# ML estimates for possibly hypothetical materials

| Crystal | Space group | Theory | Remark | Result |
|---|---|---|---|---|
| Cs₂O₂ | Immm | ML-r²SCAN | without LO-TO splitting | ω_max(Γ) 818 cm-1 |
| LaSnF7 | P21 | ML-r²SCAN | without LO-TO splitting | ω_max(Γ) 618 cm-1 |
| Ba₇Ga₇Ag₈AsSe₂₄ | P-1 | ML-r2SCAN+rVV10 | - | CBM effective mass 1.42 m₀ |
| AlN/In₀.₂₅Al₀.₇₅N (substrate: AlN(0001)) | - | ML-HSE06 with spin–orbit coupling | this method failed a lab check | conduction band discontinuity ΔE_c (positive if higher in the second layer) -1.46 eV |